Crystal  Symmetry  Method  Predicted E$_g$ [eV]
Cs$_3$Rb$_2$La$_4$H$_{18}$Ir$_3$  Pbam, #55  ML-GW (G0W0@r²SCAN)  2.17
Hf$_2$NbP$_4$  I4$_1$/acd, #142  ML-HSE06  0.00
Na$_2$In$_3$AgSe$_6$  C2/m, #12  ML-GW (G0W0@HSE06)  1.22
Mn$_{18}$Zn$_{14}$Ga$_{10}$Cu$_{15}$Ag$_3$  P2/m, #10  ML-HSE06  0.00
Rb2KIrH6  Fm-3m  ML-HSE06  4.46
KGdZnSe$_3$  Pmc2$_1$, #26  ML-HSE06  2.86
Ca$_2$InBiSb  P2$_1$/m, #11  ML-HSE06  0.00
Tl4CaSi2S6  C2  ML-HSE06  2.43
W$_5$N$_7$  Cccm, #66  ML-HSE06  0.00
GaF3  Pm-3m  ML-HSE06  7.40
Rb3ScO3  P-1  ML-HSE06  3.77
scandium monoantimonide  P6$_3$mc, #186  ML-GW (G0W0@HSE06)  0.94
LaGeO2N  P4/mmm  ML-HSE06  0.58
Si$_3$Sn$_3$MoSe$_7$S  Pnma, #62  ML-DD-r²SCANH with spin-orbit coupling  1.37
Cs2RbScF6  Fm-3m  ML-HSE06  8.96
LiPtTeO6  P-31c  ML-HSE06  0.00
AuGaTe$_2$  I-42d, #122  ML-GW (G0W0@HSE06)  0.51
BiPu$_2$O$_6$  Immm, #71  ML-HSE06  0.37
C$_{28}$H$_{32}$N$_2$O$_4$Hf$_4$  P-1, #2  ML-HSE06  3.46
Y2CaO  P4/nmm  ML-HSE06  0.00
CsInZrS3  Cmcm  ML-HSE06  0.91
Tl2ZnMnF6  Fm-3m  ML-HSE06  4.27
Ti$_8$Zn$_3$N$_2$  C2/m, #12  ML-HSE06  0.00
Hf$_4$Ni$_{16}$Ag$_2$Ge$_3$Au$_8$  P6$_3$/mmc, #194  ML-HSE06  0.00